Estimates, from a fitted model

For each compound: ML-estimated E_g [eV]; ML-estimated thermal conductivity [W/(m K)]; ML-estimated nanoindentation hardness [HV]; ML-estimated ΔH_f [eV/atom]; ML-estimated highest phonon frequency [THz]
PrAs2FeO8 = 2.5 3.16 634 -2.1 28.1
S(BrO)2 = 3.9 1.39 92 -0.73 34.5
Ag0.9InZn0.1S2 = 2.0 1.00 172 -0.54 10.1
Ni0.74Fe0.26O = 3.0 13.1 569 -1.3 13.9
RbNdS0.6Se1.4 = 3.1 1.81 182 -2.0 6.54
Sr2Ni0.1Zn0.9TeO6 = 4.1 2.37 778 -2.3 22.9
Ga9Se14 = 2.2 2.18 388 -0.8 8.70
MgP2 = 2.1 7.2 511 -0.53 14.4